A fitted model's guesses for known or invented materials (not simulated directly):

Calculations on Cs3KAu2H6 (space group P-3m1) with ML-r2SCAN+rVV10 shifted to the HSE06 gap yield an optical absorption coefficient for vertical transitions at a wavelength of 589 nm of 0.0 per μm. Calculations on Ba<sub>2</sub>Ca<sub>2</sub>Ni<sub>8</sub>La<sub>7</sub>MoO<sub>32</sub> (space group P1) with ML-r2SCAN+U yield a μ<sub>0M</sub> of 0.107 T. Calculations on GeV<sub>3</sub>Se<sub>6</sub> (space group P6<sub>3</sub>22) with ML-r2SCAN meta-GGA yield an ω<sub>p</sub>,min of 0.85 eV. With ML-r2SCAN+rVV10 shifted to the HSE06 gap, we obtain for ScS<sub>3</sub>Te (space group P-1) a η<sub>max</sub> of an ideal 0.5 μm thick solar cell (direct transitions only) of 21.6 %. Calculations on LaHf<sub>7</sub> (space group P4/ncc) with ML-r2SCAN meta-GGA yield an ω<sub>p</sub>,min of 2.43 eV. With ML-r2SCAN meta-GGA, we obtain for Li<sub>2</sub>UAl<sub>3</sub> (space group C2/m) a highest magnetic moment on any atom of 2.29 Bohr magnetons. With ML-r2SCAN meta-GGA, we obtain for InAuS<sub>3</sub> (space group C2/m) a vibrational free energy at 1000 K of -387 meV atom⁻¹. Calculations on Y<sub>2</sub>Ru<sub>4</sub>GeIn<sub>3</sub> (space group P-4m2) with ML-r2SCAN meta-GGA yield a −ε<sub>1</sub>/ε<sub>2</sub> at 633 nm of 0.22. Calculations on Mn<sub>6</sub>Zn<sub>9</sub>Ru<sub>5</sub> (space group Pmmn) with ML-r2SCAN meta-GGA yield a ρ<sub>0λ</sub> product of 25.3 ×10⁻¹⁶ Ω m². With ML-r2SCAN meta-GGA, we obtain for Sr<sub>4</sub>Ca<sub>2</sub>LaY (space group C2/c) a crystallographic density D<sub>x</sub> of 2.88 g/cm3. Calculations on Ti<sub>7</sub>AlGa<sub>2</sub>FeCuRh<sub>7</sub> (space group Pmm2) with ML-r2SCAN meta-GGA yield an imaginary part of the dielectric constant due to interband transitions at 1 eV of 34.3. Calculations on Ca<sub>9</sub>Sn<sub>3</sub>O<sub>2</sub> (space group P-3m1) with ML-r2SCAN meta-GGA yield a sum of infrared (IR) band intensities of 7733 km/mol. Calculations on LaRh (space group Pmma) with ML-r2SCAN meta-GGA yield a maximum phonon gap width Δω<sub>max</sub> of 0 cm-1. With ML-r2SCAN+rVV10 and r2SCAN, we obtain for tungsten(VI) oxytetrafluoride (WOF<sub>4</sub>) (space group I4) a magnitude of the hydrostatic piezoelectric coefficient d<sub>h</sub> of 4.82 pC/N. With ML-r2SCAN meta-GGA, we obtain for Hf<sub>5</sub>CoRu<sub>4</sub> (space group P4/mmm) a dip position in the reflection spectrum of 489 nm. With ML-r2SCAN shifted to the HSE06 gap, we obtain for TlBi<sub>3</sub>S<sub>5</sub> (space group C2/m) a Δn (long-wavelength limit) of 0.193.